A fitted model's guesses for real and hypothetical materials (not calculations).

ML-r2SCAN+rVV10 predicts that AlSnSbO4 [Pnma] has a ΔEf of -2.1 eV atom⁻¹.